Estimated by a model fitted to DFT

| formula | space group | system | method | remark | result |
|---|---|---|---|---|---|
| rhombohedral LaAlO3 | - | 1NN complex of F at an interstitial site with Cu substituting for La | ML-HSE06 | shallow levels aren't counted | transition level above valence band (+1/0) 0.4 eV |
| bixbyite In2O3 | - | 1NN complex of a single Cr interstitial with the Zr-on-In substitution | ML-predicted HSE06 | - | stabilization energy of the pair in Zr_In(+1) + Cr_i(+3) → Zr_In–Cr_i(+4) -1.11 eV |
| β-Ga2O3 | - | nearest-neighbour configuration of the F-on-O substitution and the Ni interstitial | estimated HSE06 | shallow levels aren't counted | transition level for +3/+2 relative to the VBM 2.03 eV |
| Cu2O | - | diffusing N interstitials in charge state -3, cuprite | ML-predicted r2SCAN | - | migration barrier 0.99 eV |
| wurtzite AlN | - | complex of lanthanum at an aluminum site and a chromium atom at an interstitial site | estimated HSE06 | shallow levels aren't counted | E(0/-1) − E_VBM 5.25 eV |
| bixbyite Y2O3 | - | Al_Y-As_O pair | ML-estimated HSE06 | shallow levels aren't counted | transition level above valence band (+1/0) 2.63 eV |
| zinc-blende GaAs | - | F-on-As substitution and the Mn-on-Ga substitution on neighbouring sites | ML-HSE06 | shallow levels aren't counted | distance of the 0/-1 level below the conduction band 0.31 eV |
| theta-Al2O3 | - | vanadium interstitial defect complexed with O-site S | ML-estimated hybrid DFT (HSE06) | shallow levels aren't counted | ε(+/0) − Ev 5.08 eV |
| zinc-blende SiGe | F-43m | In on Ge's site next to S on Si's site, an ordered alloy | ML-predicted HSE06 | - | binding energy at E_F = mid-gap 1.17 eV |
| AlAs | F-43m | vacancy-mediated Ta_Al (V_Al partner) carrying total charge -1, zinc-blende | surrogate HSE06 | - | migration barrier 2.09 eV |
| orthorhombic Si2N2O | - | 1NN complex of a single Na atom replacing Si with Ga occupying one N site | estimated HSE06 | - | binding energy (positive if they attract) (Ga_N(+1) + Na_Si(+1) → Ga_N–Na_Si(+2)) 5.49 eV |
| monoclinic HfO2 | - | complex of Sc substituting for Hf and N substituting for O at nearest-neighbour separation | surrogate HSE06 | - | energy released by the reaction N_O(+5) + Sc_Hf(0) → N_O–Sc_Hf(+5) 1.49 eV |
| CuAu-type InGaAs2 | - | substitutional Li on the In sublattice next to the Ga vacancy, an ordered alloy | estimated HSE06 | - | defect-pair binding energy for Li_In(-1) + v_Ga(-1) → Li_In–v_Ga(-2) 0.38 eV |
| 4H-SiC | - | tin in place of one carbon atom paired with an extra, interstitial cobalt atom | surrogate HSE06 | - | complex binding energy, Sn_C(+1) + Co_i(+2) → Sn_C–Co_i(+3) -0.07 eV |
| quartz-type GeO2 | - | complex of Si in place of one O atom and Sn substituting for Ge | ML-estimated HSE06 | shallow levels aren't counted | +2/+1 ionization level above the VBM 2.87 eV |
| 2H-MoS2 | P63/mmc | Cl on S's site next to Li on Mo's site | ML-estimated HSE06 | - | complex binding energy, Cl_S(+1) + Li_Mo(-2) → Cl_S–Li_Mo(-1) 1.94 eV |
| alpha-SnO | P4/nmm | complex of a S atom occupying an O site and a Fe atom at an interstitial site | surrogate HSE06 | - | complex binding energy with E_F at the valence band's top 0.14 eV |
| BN | - | +3 state of Cl(N) diffusing via V(N), hexagonal | ML-HSE06 | - | migration barrier 5.31 eV |
| diamond-cubic Ge | Fd-3m | lithium interstitial next to a lithium atom at an interstitial site | estimated HSE06 | - | binding energy, neutral complex from neutral partners 0 eV |
| monoclinic ZrO2 | P21/c | Cd_Zr-F_i pair | estimated HSE06 | - | defect-pair binding energy for Cd_Zr(0) + F_i(0) → Cd_Zr–F_i(0) 1.16 eV |
| wurtzite GaN | - | Ca replacing a Ga atom paired with Ti in place of one Ga atom | ML-estimated HSE06 | - | reaction energy gain for Ca_Ga(0) + Ti_Ga(+1) → Ca_Ga–Ti_Ga(+1) 0.37 eV |
| garnet Y3Al5O12 | - | substitutional C on the O sublattice diffusing with a O vacancy [-2] | estimated r2SCAN | - | diffusion barrier 3.52 eV |
| β-Si3N4 | P63/m | substitutional B on the Si sublattice next to Ca substituting for Si | ML-estimated HSE06 | shallow levels aren't counted | ε(+1/0) − E_V 0.37 eV |
| HfSiO4 | I41/amd | Mg_Si-W_Hf pair | estimated HSE06 | - | pair binding energy at total charge -3 -0.4 eV |